Estimated by a model fitted to DFT

## film of SiO₂(101) [P4₁2₁2] on CdSe(0001)A [P6₃mc]
ML-estimated r²SCAN+rVV10 results
work of separation per unit area: 1.39 J m-2

## film of Sc₂C(101̄0) [P3̄m1] on Ba₃As₂O₈(0001) [R3̄m]
ML-estimated r²SCAN+rVV10 results
remark: this method failed a lab check: work of separation
work of separation per unit area: 1.2 J m-2

## film of Ta₃Al₂C(100) [P4₁32] on NbC(100) [Fm3̄m]
ML-estimated r²SCAN+rVV10 results
work of separation per unit area: 3.45 J m-2

## film of Ac(100) [Fm3̄m] on NbC(100) [Fm3̄m]
ML-estimated r²SCAN+rVV10 results
work of separation per unit area: 1.95 J m-2

## film of BaNb₄O₆(100) [P4/mmm] on TaRu(110) [P4/mmm]
ML-estimated r²SCAN+rVV10 results
work of separation per unit area: 4.02 J m-2

## film of CoAl(100) [Pm3̄m] on SrPd₂(100) [Fd3̄m]
ML-estimated r²SCAN+rVV10 results
work of separation per unit area: 3.58 J m-2

## film of Zr₅Al₃C(0001) [P6₃/mcm] on PdGe(101) [Pnma]
ML-estimated r²SCAN+rVV10 results
work of separation per unit area: 3.15 J m-2

## Fm-3m ScB12(110) on Pnma CaTiO3(100)
ML-estimated r²SCAN+rVV10 results
remark: this method failed a lab check: work of separation
work of separation per unit area: 2.63 J m-2

## Y(0001) in contact with CoSi(001)
ML-estimated r²SCAN+rVV10 results
remark: this method has passed no lab check, and failed one on pairs that react
interface separation energy: 3.72 J m-2

## P63/mmc NiSb(10-11) on Pm-3m NbRh3(110)
ML-estimated r²SCAN+rVV10 results
work of separation per unit area: 3.31 J m-2

## film of Ar(100) [Fm3̄m] on RbLaO₂(101̄4) [R3̄m]
ML-estimated r²SCAN+rVV10 results
work of separation per unit area: 0.12 J m-2

## CuAu(101) on Sr-ended SrZrO3(101) (orthorhombic perovskite structure)
ML-estimated r²SCAN+rVV10 results
remark: this method failed a lab check: a work of adhesion's change between two substrates
interface separation energy: 0.93 J m-2

## film of Nb₃Si₂(111) [P4/mbm] on Sn(100) [I4₁/amd]
ML-estimated r²SCAN+rVV10 results
work of separation per unit area: 2.55 J m-2

## film of Sr₂NBr(101̄4) [R3̄m] on BAs(110) [F4̄3m]
ML-estimated r²SCAN+rVV10 results
work of separation per unit area: 0.53 J m-2

## Pm-3m Ni3Ge(111) on Fd-3m LiZn(111)
ML-estimated r²SCAN+rVV10 results
work of separation per unit area: 2.16 J m-2

## Cmcm Fe3Al2Si4(010) on Cmc21 BaZnF4(010)
ML-estimated r²SCAN+rVV10 results
remark: this method failed a lab check: work of separation
work of separation per unit area: 0.82 J m-2

## film of W(110) [Im3̄m] on Pt₂Ge(101̄1) [P6̄2m]
ML-estimated r²SCAN+rVV10 results
work of separation per unit area: 4.46 J m-2

## Fm-3m LaSb(100) on Fm-3m Rb2S(110)
ML-estimated r²SCAN+rVV10 results
remark: this method failed a lab check: work of separation
work of separation per unit area: 0.51 J m-2

## film of Fe(110) [Im3̄m] on Ta₃N₅(001) [Cmcm]
ML-estimated r²SCAN+rVV10 results
remark: this method failed a lab check: work of separation
work of separation per unit area: 2.72 J m-2

## film of Ta₂Si(101) [I4/mcm] on MoO₂(100) [P4₂/mnm]
ML-estimated r²SCAN+rVV10 results
work of separation per unit area: 2.49 J m-2

## TiN(001) in contact with W-terminated W₂B(001)
ML-estimated r²SCAN+rVV10 results
remark: this method has passed no lab check, and failed one on pairs that react
interface separation energy: 3.25 J m-2

## P-6m2 ZrTe(11-20) on P21/c Ag2SiS3(10-1)
ML-estimated r²SCAN+rVV10 results
remark: this method failed a lab check: work of separation
work of separation per unit area: 0.98 J m-2

## film of CuAl₂(101) [I4/mcm] on Ti(101̄0) [P6₃/mmc]
ML-estimated r²SCAN+rVV10 results
work of separation per unit area: 3.68 J m-2

## film of TiAlN₂(001) [P4/mmm] [rock salt (100)] on PdAs₂(100) [Pa3̄]
ML-estimated r²SCAN+rVV10 results
work of separation per unit area: 2.1 J m-2